These calculated values have been blurred a little, so none is exact

| crystal | case | functional | remark | binding energy E_b ((Ca(Hf)–Sc(Hf))′ from Ca(Hf)^{×} + Sc(Hf)′, energy released on pairing) [eV] |
|---|---|---|---|---|
| monoclinic hafnia | Sc–Ca defect pair (Sc(Hf)–Ca(Hf)) | approximate hybrid DFT (HSE06) | the host may rearrange around Ca_Hf–Sc_Hf(-1); the host may rearrange around Ca_Hf(0) | 0.27 |